Approximate values from a learned model for known or invented materials (not simulated directly).

ML-r2SCAN+rVV10 run on EuBa₇S₈Br₂₄ (C2/m) finished: electron effective mass m* = 3.1 m_e
an ML model of the study of adsorption in HSE06+D4 (starting from r2SCAN+rVV10's structures) run on Sc5SbTe4 (Immm), (112) surface finished: HCOO adsorption energy (HSE06+D4) = -2.94 eV
ML-r2SCAN+rVV10 run on Si₂₀H₂₂N₄O₆ (P1̄) finished: shear modulus = 9.4 GPa
ML-r2SCAN+rVV10 with HSE06 band edges run on Nb₂O₅(100) on K₂HgO₂(110) finished: VBM of Nb₂O₅ relative to K₂HgO₂ = -0.39 eV
an ML model of a dielectric-dependent hybrid with spin–orbit coupling run on PbHf₀.₂₅Ti₀.₇₅O₃–LaAl₀.₅Y₀.₅O₃ heterointerface grown on KTa₀.₅Sb₀.₅O₃(001) (remark: this method failed a lab check) finished: CBM of LaAl₀.₅Y₀.₅O₃ relative to PbHf₀.₂₅Ti₀.₇₅O₃ = 3.20 eV
ML-r2SCAN+U+rVV10 run on KZn2CoO6 (P-31m) finished: shear modulus = 25.3 GPa
ML-DFT-r2SCAN run on (101̄0)-oriented NiMo₈Zr₁₈Si surface (P6̄m2) finished: surface energy per unit area = 1.94 J m⁻²
ML-r2SCAN+rVV10 run on XeIF₇(112)/GaBO₃(101̄1) (remark: this method failed a lab check) finished: work per unit area to separate the interface into two free surfaces = 0.54 J m⁻²